Machine-learning estimates, not calculations

* wurtzite gallium(III) nitride, scandium interstitial migration, q=+3: ML-estimated r²SCAN migration barrier 1.57 eV
* alpha-Al2O3 [R-3c], vacancy of O next to interstitial Li: surrogate HSE (remark: shallow levels aren't counted) (0/−) defect level above the top of the valence band 7.37 eV
* HfO2 [Pca21], C on O's site next to Se on O's site: ML-predicted HSE binding energy (positive if bound) for Fermi energy at the conduction band edge 0.07 eV
* 4H-carborundum, chlorine substituting for carbon paired with sulfur substituting for carbon (Cl(C)–S(C)): surrogate HSE (remark: shallow levels aren't counted) (0/−) defect level below the bottom of the conduction band 0.12 eV
* tetragonal zirconium oxide, zirconium-vacancy-assisted migration of zirconium-site calcium, q=-6: ML-predicted r²SCAN migration barrier 2.96 eV
* h-BN [P63/mmc], S on N's site next to Sb on B's site: ML-predicted HSE binding energy (positive if bound) for (S(N)-Sb(B)) (q = 0) formed from S(N) (q = 0) + Sb(B) (q = 0) 2.31 eV